Estimates from a network trained on simulations for materials that may not exist (not calculations).

Mo2GaC (0001)/CaMg2As2 (0001) interface, lattice match 2 | ML-r2SCAN+rVV10 (remark: this method failed a lab check) | work of separation 2.07 J/m²
K8Tl2In4SBr12 (space group P4/mnc) | ML-r2SCAN and r2SCAN+rVV10 | static permittivity 15.6
a-SiO2/a-HfO2 interface with Pa–Ga oxide interlayer (cation ratio 75:25) | ML-r2SCAN (remark: a learned potential made the glass; this method failed a lab check; the HfO2 is largely crystalline) | threshold shift -0.133 V
junction between GaSb and Al0.9375In0.0625As, coherently strained to (001)-oriented GaAs | ML-HSE06 + spin-orbit coupling (remark: this method failed a lab check) | hole barrier from the first layer into the second 1.67 eV
Pd4ZnIn3 (space group P4/mmm), neutral indium vacancy defect (VIn), In-rich limit | ML-r2SCAN | defect formation energy 1.29 eV
junction between β-In0.5Al1.5O3 and β-Al1.25In0.5Ga0.25O3, coherently strained to (−201)-oriented β-Al0.25In0.25Ga1.5O3 | an ML model of a dielectric-dependent hybrid + spin-orbit coupling (remark: this method failed a lab check) | hole barrier from the first layer into the second -0.15 eV
ZnGa2Se4 (space group I-4), substitutional nitrogen impurity at the selenium site (NSe) | ML-HSE06 (remark: further charges may be stable) | transition level above valence band (0/-1) 0.78 eV
junction between CdTe and Ga0.9375Al0.0625Sb, coherently strained to (001)-oriented InP | ML-HSE06 + spin-orbit coupling (remark: this method failed a lab check) | electron barrier from the first layer into the second 0.25 eV
ZnFeTh2O6 (space group P1), Fe and Zn on each other's sites, charge: 0 | ML-r2SCAN+U | energy to exchange two nearby atoms -0.17 eV
CuSnSbO4 (space group Imma), for T = 300 K | ML-r2SCAN | isotopically pure lattice thermal conductivity 2.39 W/(m K)
AuCu3 on N-terminated diamond(110) | ML-r2SCAN with HSE06 band edges (remark: this method failed a lab check) | electron barrier 2.36 eV
junction between Y0.5La0.5LuO3 and SrSn0.75Hf0.25O3, coherently strained to (001)-oriented La0.5Bi0.5Ga0.25Sc0.75O3 | an ML model of a dielectric-dependent hybrid + spin-orbit coupling (remark: this method failed a lab check) | hole barrier from the first layer into the second 1.23 eV
TiNb2C3 (space group P4mm) | ML-r2SCAN | shear modulus 210 GPa
I4/mmm Ba2ZrS4(001) on P63mc CdS(11-20) | ML-r2SCAN+rVV10 (remark: this method failed a lab check) | work of separation 0.56 J/m²
Fe63W18P19 glass | ML-r2SCAN (remark: a learned potential made the glass; the modulus is about 15% above a fully relaxed glass's) | Young's modulus 162 GPa
monolayer TiS3 on ZrSiTe | ML-r2SCAN+rVV10 with HSE06 band edges (remark: this method failed a lab check) | electron barrier 0.37 eV
Y66Si13C12H9 glass (mass density 2.652 g cm⁻³) | ML-r2SCAN+rVV10 (remark: a learned potential made the glass) | Young's modulus 77 GPa
LiBeGaCl4 (space group P21/m) | ML-r2SCAN+rVV10 | shear modulus 9.3 GPa
Si86C7N7 glass (at.%, mass density 2.244 g cm⁻³) | ML-r2SCAN+rVV10 (remark: a learned potential made the glass) | formation energy 0.18 eV/atom
TlCaF5 (space group C2/c) | ML-r2SCAN | static permittivity 9.2
ordered Zr0.5Ti0.5Pu2Al4H16F8 (space group C222) | ML-r2SCAN+rVV10 | energy of formation -1.55 eV/atom
AlSb (110)–HfSi interface | ML-r2SCAN | interface energy 1.29 J/m²
(SnO2)0.738(In2O3)0.107(Al2O3)0.083(ZnO)0.071 glass | ML-r2SCAN+rVV10 (remark: a learned potential made the glass) | density 6.27 g/cm³
orthorhombic β-LiAlO2 | ML-r2SCAN | electronic permittivity by r2SCAN 2.66
Sr2In2Al (space group C2/m) | ML-r2SCAN | plasma frequency 2.63 eV
junction between Y0.5La0.5ScO3 and BaTi0.75Sn0.25O3, coherently strained to (001)-oriented PbSnO3 | an ML model of a dielectric-dependent hybrid + spin-orbit coupling (remark: this method failed a lab check) | hole barrier from the first layer into the second -0.10 eV
(WO3)0.985(B2O3)0.015 glass | ML-r2SCAN (remark: a learned potential made the glass) | static dielectric constant 12.3
P4/nmm ZrSiS(001) on Pnma CaZrO3(010), fit 2 | ML-r2SCAN+rVV10 with HSE06 band edges (remark: this method failed a lab check) | electron barrier 2.93 eV
Rh3Ni2(010) (space group Cmcm) | ML-RPBE | adsorption energy of H by RPBE -0.43 eV
MoO3 (100)/Pd (100) interface | ML-r2SCAN+rVV10 (remark: this method failed a lab check) | work of separation 1.11 J/m²
Mg2FeTaO6 (space group R3) | ML-HSE06 | electronic permittivity 4.24
amorphous Mo61Ba20Si15Hf4 oxynitride with 22% N | ML-r2SCAN+rVV10 (remark: a learned potential made the glass) | density 5.19 g/cm³